Estimates for ideal, clean interfaces

cubic rubidium iodide (100) covered by tetragonal Y2BiO2(103) | surrogate r2SCAN+rVV10 (remark: this method failed a lab check: work of separation) | work of separation: 0.3 J/m²
cubic scandium antimonide (100) covered by hexagonal palladium monotelluride (10-11) | surrogate r2SCAN+rVV10 | work of separation: 1.12 J/m²
rutile iridium oxide (100) covered by B2 YAg(111) | surrogate r2SCAN+rVV10 | work of separation: 6.07 J/m²
P63/mmc Li3As(10-10) on F-43m InAs(111)A | surrogate r2SCAN+rVV10 | work of separation: 1.04 J/m²
cubic potassium selenide (111) covered by trirutile zinc antimonate (101) | surrogate r2SCAN+rVV10 | work of separation: 0.96 J/m²
tetragonal Ti4O5(100) covered by Cu3Au-type PaIr3(100) | surrogate r2SCAN+rVV10 | work of separation: 4.1 J/m²
cubic yttrium dodecaboride (110) covered by cubic Laves phase PrPt2(110) | surrogate r2SCAN+rVV10 | work of separation: 3.96 J/m²
orthorhombic silicon diselenide (010) covered by anti-bixbyite magnesium phosphide (100) | surrogate r2SCAN+rVV10 | work of separation: 0.4 J/m²
P6422 TaSi2(0001) on Pm-3m YPt3(100) | surrogate r2SCAN+rVV10 | work of separation: 4.93 J/m²
P63/mmc Hf(0001) on P63/mmc PdTe(0001) | surrogate r2SCAN+rVV10 | work of separation: 3.36 J/m²
hexagonal strontium(10-10) covered by fcc rhodium(111) | surrogate r2SCAN+rVV10 | work of separation: 2.83 J/m²
bismuth(0001) on sodium oxide (111) (antifluorite type) | surrogate r2SCAN+rVV10 (remark: this method failed a lab check: a work of adhesion's change between two substrates) | work of separation: 0.32 J/m²
cubic V3Ge(110) covered by orthorhombic Ta5B6(010) | surrogate r2SCAN+rVV10 | work of separation: 6.16 J/m²
antifluorite magnesium silicide (110) covered by orthorhombic dimolybdenum carbide (101) | surrogate r2SCAN+rVV10 (remark: this method failed a lab check: work of separation) | work of separation: 2.65 J/m²
orthorhombic vanadium monoboride (001) covered by cubic LaMg2(111) | surrogate r2SCAN+rVV10 | work of separation: 2.83 J/m²
cubic yttrium dihydride (110) covered by bcc molybdenum(110) | surrogate r2SCAN+rVV10 | work of separation: 2.26 J/m²
Cmcm Pd3S(001) on P-3m1 CaZn2P2(0001) | surrogate r2SCAN+rVV10 (remark: this method failed a lab check: work of separation) | work of separation: 1.96 J/m²
tetragonal InGaP2(100) [zincblende (110)] covered by hexagonal vanadium phosphide (10-10) | surrogate r2SCAN+rVV10 (remark: this method failed a lab check: work of separation) | work of separation: 1.11 J/m²
trigonal CaMg2As2(0001) covered by perovskite Ti3AlC(111) | surrogate r2SCAN+rVV10 (remark: this method failed a lab check: work of separation) | work of separation: 1.51 J/m²
cubic cesium auride (110) covered by half-Heusler VFeSb(100) | surrogate r2SCAN+rVV10 | work of separation: 1.17 J/m²
tetragonal barium tritelluride (100) covered by bcc niobium(110) | surrogate r2SCAN+rVV10 (remark: this method failed a lab check: work of separation) | work of separation: 2.76 J/m²
Fm-3m KCl(110) on R-3m RbSmO2(0001) | surrogate r2SCAN+rVV10 | work of separation: 0.17 J/m²
paraelectric barium aluminate (0001) covered by γ-AgI(110) | surrogate r2SCAN+rVV10 | work of separation: 0.52 J/m²
P63/mmc Dy(10-10) on Fd-3m LiGa(111) | surrogate r2SCAN+rVV10 | work of separation: 1.71 J/m²